Estimated by a model fitted to DFT

Calculations on a tetragonal La2O2Te(102)/rhombohedral RbLuS2(10-11) stack with ML-r²SCAN+rVV10 yield a work per unit area to separate the interface into two free surfaces of 0.6 J/m^2. With ML-r²SCAN+rVV10, we obtain for Pm-3m PrB6(111) on R-3m Bi3Se4(0001) a work per unit area to separate the interface into two free surfaces of 0.52 J/m^2. Calculations on Fd-3m Si(111) on P21/c HfO2(10-1) with ML-r²SCAN+rVV10 yield a work per unit area to separate the interface into two free surfaces of 1.78 J/m^2. Calculations on a delafossite PtCoO2(01-12)/tetragonal ZrH2(101) stack with ML-r²SCAN+rVV10 yield a work per unit area to separate the interface into two free surfaces of 2.75 J/m^2.